SrCa2P2 (No. 164) was studied in ML-r²SCAN+rVV10, where its electron effective mass m* equals 0.69 m_e.

C8H5ClO4 (No. 2) was studied in ML-r²SCAN+rVV10, where its electron effective mass m* equals 5.7 m_e.

ordered BaIn2As0.5P1.5 (No. 156) was studied in ML-r²SCAN+rVV10, where its electron effective mass m* equals 0.131 m_e.

Sn5O14 (P-1) was studied in ML-r²SCAN+U, where its electron effective mass m* equals 1.00 m_e.

Mn7SbO8(PO4) (Imma) was studied in ML-r²SCAN+U, where its electron effective mass m* equals 0.44 m_e.

BaSn2O5 (No. 19) was studied in ML-DFT (r2SCAN), where its electron effective mass m* equals 0.32 m_e.

Ga7AuN8 (Cmmm) (carriers: electrons) was studied in ML-HSE06 with spin-orbit coupling where it matters, over all directions, where its electron effective mass m* equals 0.35 m_e.

Within ML-DFT (r2SCAN), Mn4SbAs7S24 (No. 87) is found to have an electron effective mass m* of 1.78 m_e.